Neural-network predictions

ML-r2SCAN+rVV10 run on melt-quenched amorphous Hf0.8Si0.15Ge0.05O0.8N0.8 (remark: a learned potential made the glass) finished: mean coordination of the cations = 5.58
ML-r2SCAN+rVV10 run on melt-quenched amorphous 29Y2O3–43.9WO3–27.1HfO2 (mol%) (remark: a learned potential made the glass) finished: mean coordination of the cations = 6.12
ML-r2SCAN+rVV10 run on melt-quenched amorphous 58ZnO–28SnO2–14SiO2 (mol%) (remark: a learned potential made the glass) finished: mean coordination of the cations = 4.71
ML-r2SCAN+rVV10 run on amorphous In56Zn26Ga12Sn6 oxide (remark: a learned potential made the glass) finished: mean coordination of the cations = 5.17
ML-r2SCAN+rVV10 run on amorphous Si96Ta4 oxynitride with 19% N (remark: a learned potential made the glass) finished: mean coordination of the cations = 4.03
ML-r2SCAN+rVV10 run on melt-quenched amorphous Si0.96B0.04O1.697N0.189 (remark: a learned potential made the glass) finished: mean coordination of the cations = 3.94
ML-r2SCAN+rVV10 run on melt-quenched amorphous 74B2O3–26La2O3 (mol%) (remark: a learned potential made the glass) finished: mean coordination of the cations = 4.44
ML-r2SCAN+rVV10 run on melt-quenched amorphous Al0.77Zr0.23O1.362N0.168 (remark: a learned potential made the glass) finished: mean coordination of the cations = 4.89